Surrogate-model predictions

According to ML-estimated HSE06, the nearest-neighbour pair of Be occupying one In site and Sc substituting for In in bixbyite In2O3 (remark: shallow levels aren't counted) has a transition level below conduction band (+1/0) of 1.64 eV. According to ML-HSE06, Hf on O's site next to Te on O's site in HfZrO4 [Pc] (an ordered alloy) (remark: shallow levels aren't counted) has a distance of the +8/+6 level below the conduction band of 4.36 eV.